Task: estimate the ML-r²SCAN+U result for Zn2NiTa2O8 (C2/c, monoclinic) (300 K).
Answer: κL (isotopically pure) 5 W/m-K

Q: What does ML-r²SCAN give for Ca2Si5S12 (I222)?
A: The total (electronic + ionic) dielectric constant is 11.

Task: estimate the ML-r²SCAN result for C28H34N4O4 (P-1).
Answer: r2SCAN-BTE orientationally averaged lattice thermal conductivity at 300 K in the isotopically pure limit 1.6 W/m-K

Task: estimate the ML-r²SCAN+rVV10 result for U7Ta21Fe3Co7 (P4/mmm).
Answer: heat of formation 0.0 eV/atom

Task: estimate the ML model of the study of adsorption in HSE06+D4 (starting from r²SCAN's structures) result for a (001) slab of Y6RhTe2 (Pnma, orthorhombic).
Answer: ΔE_ads of H (HSE06-D4) -1.3 eV

Q: What does ML-r²SCAN give for LiPaO2S (Pbca)?
A: The heat of formation is -2.9 eV/atom.

Q: What does ML-r²SCAN+rVV10 with HSE06 band edges give for grossite CaAl4O7(11-1) on a sulvanite-type Cu3VSe4(110) substrate?
A: The VBO (CaAl4O7 relative to Cu3VSe4) is -2.4 eV.

Q: What does ML-r²SCAN+rVV10 give for amorphous silicon zirconium niobium oxide (Zr/(Si+Zr+Nb) = 0.26, Nb/(Si+Zr+Nb) = 0.17) (remark: a learned potential made the glass)?
A: The mass density is 3.3 g/cm^3.

Q: What does ML-r²SCAN give for a (0001) slab of Al3W13 (R-3m, rhombohedral)?
A: The surface energy per unit area is 3.1 J/m².

Task: estimate the ML-r²SCAN result for La3VGaCuS3O6 (Pnma, orthorhombic) (remark: without LO-TO splitting).
Answer: highest optical phonon frequency at Γ 767 cm-1

Task: estimate the ML-r²SCAN result for Zr/AlSb(001).
Answer: interfacial energy -0.4 J/m²

Q: What does ML-HSEsol give for Sr7MgCd8S16 (P-1)?
A: The predicted E_gap is 2.9 eV.

Q: What does ML-r²SCAN give for Li4Al3Ge3O12I (P-43n)?
A: The predicted E_gap is 4.2 eV.

Task: estimate the ML-r²SCAN+rVV10 with HSE06 band edges result for rhombohedral InBO3(10-14) on a cubic SrO(100) substrate.
Answer: VBO (InBO3 relative to SrO) -2.0 eV

Task: estimate the ML-r²SCAN+rVV10 result for orthorhombic NdRhO3(100)/cubic MgAl2O4(100) (remark: this method failed a lab check).
Answer: work of separation W_sep 3.6 J/m²

Task: estimate the ML-r²SCAN+rVV10 result for Cu(111) on Hf-ended HfB2(0001) (aluminium diboride structure) (remark: this method failed a lab check).
Answer: work of separation W_sep 4.3 J/m²